These calculated values have been blurred a little, so none is exact

m-hafnium oxide, La–W complex (La_Hf–W_Hf) | approximate HSE06 (remark: some electrons of La_Hf–W_Hf(-4) may be the host's own) | transition level above valence band (-2/-4): 5.72 eV